ML estimates for real and hypothetical materials (not first-principles results)

crystal	space group	system	method	surface energy [J/m2]
Tl₂Re₃S₆	No. 15	(010) slab	ML-DFT (r2SCAN)	0.22
AgBiS₂	No. 148	(0001) slab	ML-r²SCAN+rVV10	0.44
Bi₂Te₂Se	No. 11	(001) slab	ML-DFT (r2SCAN)	0.11
Sc2SnAs4	Pnma	(101) surface	ML-r²SCAN+rVV10	0.84
La5Al3Ge3O18	C2/m	(010) surface	ML-DFT (r2SCAN)	1.46
ScCrN₃	No. 15	(311) slab	ML-DFT (r2SCAN)	1.23
CaWN₃	No. 12	(001) slab	ML-DFT (r2SCAN)	0.91
Cu₇SiAu₄	No. 221	(221) slab	ML-DFT (r2SCAN)	1.21
KMnO₃	No. 221	(210) slab	ML-r²SCAN+rVV10	0.57
LiAgIn₂S₄	No. 82	(101) slab	ML-DFT (r2SCAN)	0.53
Co2Ga	I4/mmm	(314) surface	ML-DFT (r2SCAN)	1.90
LaSn₇	No. 65	(311) slab	ML-DFT (r2SCAN)	0.46
Sr₂YMnO₅	No. 12	(100) slab	ML-r²SCAN+U	1.08
Cu₁₆Al₁₅SbTe₁₆O₁₆	No. 5	(011) slab	ML-DFT (r2SCAN)	0.51
MgIrAl	No. 62	(010) slab	ML-DFT (r2SCAN)	1.44
TaFeS₅	No. 63	(041) slab	ML-r²SCAN+rVV10	0.23